## Li3FeN2 (P-3m1)
ML-r2SCAN meta-GGA results
electronic permittivity by r2SCAN: 7.16

## Ga3BO6 (Cmc21, no. 36)
ML-HSE06 hybrid DFT results
electronic permittivity: 3.37

## Na2AgTaS4 (Fddd, no. 70)
ML-HSEsol results
electronic permittivity: 4.11

## NaVO2 (C2/m, no. 12)
ML-HSE06 hybrid DFT results
electronic permittivity: 4.02

## Ca2ThTe4 (Cmmm, no. 65)
ML-HSE06, on the structure from HSEsol results
electronic permittivity in HSE06: 6.39

## LiMn(WO4)(OGa) (P21/c)
ML-r2SCAN+U and HSE06 results
electronic permittivity: 4.50

## BaThCu6Si3S3O9 (P-4m2)
ML-r2SCAN meta-GGA results
electronic permittivity by r2SCAN: 4.99

## Si7As6CO25 (P-1, no. 2)
ML-r2SCAN meta-GGA results
electronic permittivity: 2.58

## TiSi2Se6 (C2/c, no. 15)
ML-HSE06 hybrid DFT results
electronic permittivity: 8.01

## Cs12Al3BAs8 (Cm)
ML-r2SCAN and r2SCAN+rVV10 results
electronic permittivity: 5.47

## Sr2Al6O11 (P-1)
ML-HSE06, on the structure from r2SCAN+rVV10 results
electronic permittivity in HSE06: 2.74

## Sn2CdO2Cl2 (P21212)
ML-r2SCAN and r2SCAN+rVV10 results
electronic permittivity: 4.53

## LuSb3O6 (R-3, no. 148)
ML-HSE06 hybrid DFT results
electronic permittivity: 4.42

## Y2CdS4 (Pnma, no. 62)
ML-r2SCAN meta-GGA results
electronic permittivity by r2SCAN: 5.49

## GeN(PN4) (Pnma)
ML-r2SCAN+U and HSE06 results
electronic permittivity: 3.46

## C7H5MgNO5 (P21/c, no. 14)
ML-r2SCAN meta-GGA results
electronic permittivity: 2.81

## HgMn3S4 (P-43m, no. 215)
ML-r2SCAN and r2SCAN+rVV10 results
electronic permittivity: 6.02

## AuAlSe2 (P2, no. 3)
ML-HSE06 hybrid DFT results
electronic permittivity: 6.24

## Cs2MgZn2Si2H12 (R-3m, no. 166)
ML-r2SCAN meta-GGA results
electronic permittivity by r2SCAN: 3.03

## TiPbO4 (I-4m2, no. 119)
ML-r2SCAN meta-GGA results
electronic permittivity: 6.07

## LiSbO2 (P63/mmc, no. 194)
ML-r2SCAN meta-GGA results
electronic permittivity by r2SCAN: 4.59

## CaMgZr2N4 (R-3m, no. 166)
ML-HSE06 hybrid DFT results
electronic permittivity: 7.03

## Li2GeO3 (C2/m, no. 12)
ML-HSE06 hybrid DFT results
electronic permittivity: 3.21

## CdCa2(PO4)2 (R-3, no. 148)
ML-HSE06 hybrid DFT results
electronic permittivity: 2.94

## Ba2GdNbO6 double perovskite (I4/m, no. 87)
ML-HSE06 hybrid DFT results
electronic permittivity: 4.24

## Co2SiPN4 (C2, no. 5)
ML-r2SCAN meta-GGA results
electronic permittivity by r2SCAN: 8.7

## Mg3V5O2F20 (P-31m, no. 162)
ML-HSE06 hybrid DFT results
electronic permittivity: 2.67

## BaGa(BO3)F2 (P63/m, no. 176)
ML-HSE06 hybrid DFT results
electronic permittivity: 2.73

## AgPd(SeO4)2 (C2/m, no. 12)
ML-HSE06 hybrid DFT results
electronic permittivity: 5.08

## CdMnO2 (I-42d, no. 122)
ML-r2SCAN+U and HSE06 results
electronic permittivity: 4.57

## C20H18OS (P21, no. 4)
ML-HSE06 hybrid DFT results
electronic permittivity: 3.00

## CaAl2OAs4 (P3121, no. 152)
ML-r2SCAN meta-GGA results
electronic permittivity by r2SCAN: 9.3